Ni2IrNGa2 in I-4 by ML-r²SCAN => ε″ (interband, 3 eV) 11.8
ordered LaZn₂In₁.₅Ga₀.₅ in P4̄m2 by ML-r²SCAN => ε″ (interband, 3 eV) 16.6
GaTaSe2 in C2/m by ML-r²SCAN => ε″ (interband, 3 eV) 9.1
Sc₁₂Nb₁₈Cu₂P₅W₃ in Amm2 by ML-r²SCAN => ε″ (interband, 3 eV) 15.8
CaPd₂Mn₃ in I4/mmm by ML-r²SCAN => ε″ (interband, 3 eV) 10.1
TbNbGa₃ in P3̄1m by ML-r²SCAN => ε″ (interband, 3 eV) 16.1
Sr₃Pd₇Zn₂ in R3̄m by ML-r²SCAN => ε″ (interband, 3 eV) 10.0
Ca2AgCu3Al4 in P-6m2 by ML-r²SCAN => ε″ (interband, 3 eV) 5.84
ScGa2 in Cmmm by ML-r²SCAN => ε″ (interband, 3 eV) 17.1
TaTe₄P₂Ir₂ in P1 by ML-r²SCAN+rVV10 => ε″ (interband, 3 eV) 16.5
Y3Zr2Si6Ir3Pt4 in P4/mmm by ML-r²SCAN => ε″ (interband, 3 eV) 13.7
K₂Sn₃Pd₃ in P4̄b2 by ML-r²SCAN => ε″ (interband, 3 eV) 6.59
GaPtPdSn₂ in P4/nmm by ML-r²SCAN => ε″ (interband, 3 eV) 11.5
Tl₁₀Pd₂Pt₃ in Fm3̄m by ML-r²SCAN => ε″ (interband, 3 eV) 11.8
NiPdGa₂ in R3̄m by ML-r²SCAN => ε″ (interband, 3 eV) 10.6
Nd₂Co₃Ga₉ in Cmcm by ML-r²SCAN => ε″ (interband, 3 eV) 22.0
Sc₆Ga₂O₃Y in C2/m by ML-r²SCAN => ε″ (interband, 3 eV) 8.9
Sc₃Ni₃Zn in Cmcm by ML-r²SCAN => ε″ (interband, 3 eV) 13.5
Ag₃TcH₆ in Pnnm by ML-r²SCAN => ε″ (interband, 3 eV) 6.06
Sc₆AsP₂Te₃ in C2/m by ML-r²SCAN+rVV10 => ε″ (interband, 3 eV) 8.7
Sc₄CrCa₅ in P4/mmm by ML-r²SCAN => ε″ (interband, 3 eV) 5.12
La₄IrIn₆Ga₆ in Cmce by ML-r²SCAN => ε″ (interband, 3 eV) 14.9
Ti₂AlC₂ in Cmmm by ML-r²SCAN => ε″ (interband, 3 eV) 14.2
HoNiAl₄ in Cmcm by ML-r²SCAN => ε″ (interband, 3 eV) 18.8